To the reader: each result here is what a machine-learned model estimates the named functional would give, not a calculation or measurement. Some random noise has been added.

We report the estimated HSE06 binding energy (energy released when two neutral defects form a neutral pair) for the Ta interstitial and Zn on the Si sublattice in adjacent positions in the SiGe, ordered as zinc blende (the real alloy is random) lattice as 2.02 eV.
The estimated HSE06 data give the capture energy (drop in energy on adding one neutral interstitial to the neutral cluster) for interstitial Ag trapped by a vacancy with two Sb on neighbouring lattice sites in germanium as 2.8 eV.
The binding energy (cost of moving the two defects far apart, all species neutral) obtained with estimated HSE06 for the first-neighbour pair formed by one W atom in place of a host Ge atom and Sc occupying one Si site in SiGe is about 1.5 eV.
The incremental interstitial binding energy obtained with estimated HSE06 for Zr at an interstitial site added to the AlV cluster in silicon (remark: all defects neutral) is 2.27 eV.
Going by estimated HSE06, the interstitial binding energy (relative to the existing neutral cluster and a distant neutral interstitial, positive if bound) for Cr at an interstitial site bound to a monovacancy with one As substituted in its first shell in Ge should be 3.2 eV.
Estimated HSE06 | a monovacancy with two In and one P substituted in its first shell in silicon | total binding energy (neutral cluster relative to all its separate neutral parts, positive if bound) | about 5.5 eV
According to estimated HSE06, the trapping energy (energy released when the neutral cluster binds one more neutral interstitial) for the complex formed when the Na_i defect joins a complex of one vacancy and one Ga on adjoining lattice sites in silicon equals 2.4 eV.
Going by estimated HSE06, the pair binding energy (energy of the isolated neutral defects minus that of the neutral pair) for an interstitial Na atom as a nearest neighbour of interstitial Al in germanium should be 0.7 eV.
Density functional theory with estimated HSE06 puts the pairwise binding energy for a single Ba atom replacing Ge adjacent to substitutional Ni on the Ge site in Ge (Fd-3m) (remark: all defects neutral) at 1.8 eV.
For a system consisting of C at an interstitial site bound to a complex of one vacancy and two Bi on adjoining lattice sites in Ge (remark: all defects neutral), the estimated HSE06 interstitial-to-cluster binding energy is about 2.6 eV.
For SiGe with the Li_i defect sitting right next to a single Mn atom replacing Si, we find the estimated HSE06 binding energy (drop in energy from two distant neutral defects to one neutral pair) to be 1.88 eV.
As for a pair of adjacent defects in germanium comprising B substituting for Ge and Se occupying one Ge site (remark: all defects neutral), the pairwise binding energy with estimated HSE06 comes out at 1.2 eV.
For a system consisting of the nearest-neighbour configuration of one Hf atom in an interstitial position and Sn occupying one Ge site in SiGe, ordered as zinc blende (the real alloy is random) (remark: all defects neutral), the estimated HSE06 pair binding energy is 0.7 eV.
Using estimated HSE06, we find that the association energy (energy released on pairing, with all species neutral) for one In atom in place of a host Si atom as a nearest neighbour of the Pt_Ge substitutional defect in SiGe (F-43m) is 0.2 eV.
For substitutional Fe on the Ge site and a single Nb interstitial in adjacent positions in the SiGe, ordered as zinc blende (the real alloy is random) lattice, we find the estimated HSE06 neutral binding energy (referenced to the two isolated neutral defects, positive if pairing is favoured) to be 2.47 eV.
In this work, the incremental interstitial binding energy for Li at an interstitial site bound to a dopant-vacancy complex of composition Zn3V in germanium (remark: all defects neutral) at the estimated HSE06 level is 1.27 eV.
The estimated HSE06 value of the interstitial binding energy (relative to the existing neutral cluster and a distant neutral interstitial, positive if bound) for an interstitial S atom held at the N4V cluster in silicon is 1.4 eV.
